Approximate values from a learned model for materials that may not exist.

Crystal & Symmetry & Case & Method & Remark & Result \\
\hline
KTa$_{x}$Sb$_{1-x}$O$_{3}$ (x = 0.25)/KTa$_{x}$Nb$_{1-x}$O$_{3}$ (x = 0.5) heterojunction on a (001) YScO$_{3}$ substrate & - & - & an ML model of a dielectric-dependent hybrid+SOC & this method failed a lab check & hole barrier from KTa$_{0.25}$Sb$_{0.75}$O$_{3}$ into KTa$_{0.5}$Nb$_{0.5}$O$_{3}$ -0.41 eV \\
Bi & No. 166 & dilute Ir dopant & ML-r2SCAN+rVV10 & - & solution energy relative to the elemental solute 1.92 eV \\
CaZnAl & No. 12 & - & ML-r²SCAN & - & shear modulus G 36.2 GPa \\
ZrMg2 & P6/mmm & Mg migration by the vacancy mechanism, path: the easiest & ML-r2SCAN on a learned potential's paths & - & activation energy for migration 0.35 eV \\
Sr4GeTe2 & I-42d & (101) surface & ML-r²SCAN & - & surface energy 0.57 J/m2 \\
amorphous Ga70P30 at 2.608 g/cm³ & - & - & ML-r²SCAN & a learned potential made the glass & static relative permittivity ε$_{r}$ 19.5 \\
Ag(111) [Fm-3m]/MgF$_{2}$(100) [P4$_{2}$/mnm] & - & - & ML-r2SCAN+rVV10 with HSE06 band edges & this method failed a lab check & n-type SBH 2.37 eV \\
BAs(111)A [F-43m] with a BaAl$_{2}$Te$_{4}$(100) [P4/nbm] overlayer, lattice match 2 & - & - & ML-r2SCAN+rVV10 with HSE06 band edges & - & hole barrier from BaAl$_{2}$Te$_{4}$ into BAs -0.97 eV \\
Nd(NO$_{3}$)(SeO$_{4}$)·3H$_{2}$O & No. 11 & - & ML-r2SCAN+rVV10 & 4f levels left out & predicted electronic band gap 4.13 eV \\
AlZr$_{2}$NbNi$_{2}$ & No. 115 & (001) surface & ML-r²SCAN & - & surface energy 2.17 J/m2 \\
Os(0001) coating on TaB(111) & - & - & ML-r2SCAN+rVV10 & this method failed a lab check & interfacial work of separation 5.47 J/m2 \\
F$_{6}$H$_{8}$NKS$_{5}$ & No. 46 & - & ML-r2SCAN+rVV10 & - & CBM effective mass 2.24 m_0 \\
amorphous La$_{0.48}$Al$_{0.32}$Zr$_{0.2}$O$_{1.6}$ & - & - & ML-r²SCAN & a learned potential made the glass & static relative permittivity ε$_{r}$ 20.1 \\
Tb$_{2}$Ru$_{3}$Ge$_{5}$ & No. 72 & - & ML-r²SCAN & - & ΔE$_{f}$ -0.70 eV atom⁻¹ \\
bilayer Mg2Bi2S5 & - & - & ML-r2SCAN+rVV10 & this method failed a lab check & work of adhesion 0.308 J/m2 \\
amorphous zirconium calcium oxynitride (Zr$_{0.83}$Ca$_{0.17}$O$_{0.563}$N$_{0.845}$) & - & - & ML-r2SCAN+rVV10 & a learned potential made the glass & elastic modulus (E) 132 GPa \\
amorphous silicon yttrium aluminum oxynitride (Si$_{0.69}$Y$_{0.19}$Al$_{0.12}$O$_{1.082}$N$_{0.509}$) & - & - & ML-r2SCAN with HSE06's shift & a learned potential made the glass; this method failed a lab check & predicted E$_{g}$ (Tauc) 5.06 eV \\
Y$_{4}$ZnFe$_{3}$ & No. 44 & - & ML-revTPSS & - & ΔE$_{f}$ -0.02 eV atom⁻¹ \\
CdSe & No. 186 & Se interstitial migration, path: the easiest & ML-r2SCAN on a learned potential's paths & - & activation energy for migration 0.26 eV \\
Lu$_{5}$Ag$_{8}$P$_{12}$S$_{50}$ & No. 2 & - & ML-r²SCAN & - & compression modulus 18.7 GPa \\
Bi$_{4}$Sb$_{2}$Se$_{3}$ & No. 164 & C dopant on a Sb site & ML-r2SCAN with HSE06 band edges & further charges may be stable & (−1/0) level relative to the valence band maximum 0.00 eV \\
amorphous La51Al33Si16 oxide & - & - & ML-r²SCAN & a learned potential made the glass & formation energy per atom -3.43 eV atom⁻¹ \\
Sc3SbS6 & Pca21 & - & ML-r²SCAN & - & CBM effective mass 1.19 m_0 \\
KMg4AsP2 & R-3m & - & ML-r²SCAN & - & CBM effective mass 0.39 m_0 \\
MgCaNiF6 & P-31c & - & ML-HSE & - & predicted electronic band gap 6.76 eV \\
Si$_{3}$P$_{4}$ & No. 121 & - & ML-r²SCAN & - & predicted electronic band gap 0.57 eV \\
amorphous Mo63P37 oxide & - & - & ML-r2SCAN+rVV10 & a learned potential made the glass & density (d) 3.95 g/cm^3 \\
Sn$_{2}$Se$_{3}$ & No. 14 & neutral Se monovacancy, Se-rich & ML-r2SCAN+rVV10 & - & E$_{form}$ 1.21 eV \\
MnIr/amorphous SiO$_{2}$ & - & - & ML-r²SCAN & a learned potential made the glass & work of adhesion W$_{ad}$ for rigid separation 0.99 J/m2 \\
Ba$_{8}$BeCd$_{3}$Te$_{12}$ & No. 12 & migration of the Cd vacancy, ion charge: 1, path: the easiest & ML-r2SCAN+rVV10 on a learned potential's paths & - & activation energy for migration 1.28 eV \\
Au5Sn on O-terminated diamond(001) & - & - & ML-r2SCAN with HSE06 band edges & this method failed a lab check & n-type SBH 2.68 eV \\
CsNb4Br11 & Pmma & - & ML-r2SCAN+rVV10 & - & effective mass (holes) 3.3 m_0 \\